ML-r2SCAN gives AuNi2B (space group Cmcm, No. 63) a normalized volume derivative of the magnetic moment, (V/M)(dM/dV) of 5.00.
ML-r2SCAN+U predicts that Ruddlesden-Popper Fe2La2BaO7 has a normalized volume derivative of the magnetic moment, (V/M)(dM/dV) of 0.10.